Properties predicted by machine learning for possibly hypothetical materials (not calculations)

| Formula | Space group | Method | Spin polarisation of current [%] |
|---|---|---|---|
| Ti18Mn2MoIr6Pt3 | P4mm | ML-r2SCAN | -1 |